Output of a DFT surrogate for known or invented materials (not simulated directly).

| Crystal | Space group | Case | Theory | Remark | Result |
|---|---|---|---|---|---|
| BaPt4Co12 | Im-3 | Co and Pt on each other's sites, charge: 0 | ML-DFT-r2SCAN | - | formation energy of a pair of neighbouring anti-site defects 0.20 eV |
| Cr2Ga3Si3S6 | P21 | temperature: 300 | ML-r2SCAN+D4 | - | directionally averaged lattice thermal conductivity κ_l at room temperature for a monoisotopic composition (Peierls–Boltzmann equation, r2SCAN) 7.2 W/m·K |
| triclinic LiMn2P2W2O12 | P-1 | - | ML-r2SCAN+U | - | heat of formation -2.36 eV per atom |
| Cu2HgSnSeS3 | Cm | - | ML-optB86b-vdW | - | heat of formation -0.29 eV per atom |
| Si0.94Zr0.06O1.04N0.64 glass | - | - | ML-r2SCAN with HSE06's shift | a learned potential made the glass; this method failed a lab check | predicted Tauc-plot optical bandgap 4.21 eV |
| PrBi2O4I | P4/mmm | - | ML-DFT-r2SCAN | without LO-TO splitting | highest Γ-point phonon frequency 508 cm-1 |
| SrTi0.25Ge0.75O3/KTa0.25Nb0.75O3 on CaSnO3(001) | - | - | an ML model of a dielectric-dependent hybrid + spin-orbit coupling | this method failed a lab check | conduction band offset (KTa0.25Nb0.75O3 relative to SrTi0.25Ge0.75O3) -1.07 eV |
| Na6Pb3P4S16 | R3m | - | ML-DFT-r2SCAN | - | compression modulus 25.2 GPa |